- Ba2SF2 (P21/m): ML-r2SCAN+rVV10 conduction-band effective mass 0.75 m_e